Output of a DFT surrogate for materials that may not exist.

[ML-r2SCAN+rVV10] Mo3B2(110) deposited on aluminum arsenide (100): interfacial dipole shift = -0.7 eV